Estimated by a model fitted to DFT

A nearest-neighbor pair of the hafnium vacancy and sodium at a hafnium site in HfO2 (Pca21) was studied in surrogate HSE06, where its energy gain upon Na_Hf(-1) + v_Hf(-1) → Na_Hf–v_Hf(-2) equals 1.36 eV.

The C-on-Al substitution adjacent to the Ga_O substitutional defect in alpha-Al2O3 (R-3c) was studied in estimated HSE06, where its pair binding energy for a Fermi level at mid-gap equals 4.07 eV.

Within ML-predicted HSE06, the 1NN complex of the Ni_i defect with the P_Si substitutional defect in 4H-SiC (remark: shallow levels aren't counted) is found to have a transition level above valence band (+1/0) of 2.35 eV.

Within estimated HSE06, the 1NN complex of Cl at an interstitial site with Mg substituting for Ga in hexagonal GaN (remark: shallow levels aren't counted) is found to have a ε(-1/-2) above the valence band maximum of 3.04 eV.

The Ba_Zr-Hf_Zr complex in baddeleyite (ZrO2) was studied in estimated HSE06, where its pair binding energy (Ba_Zr(+1) + Hf_Zr(0) → Ba_Zr–Hf_Zr(+1)) equals 0 eV.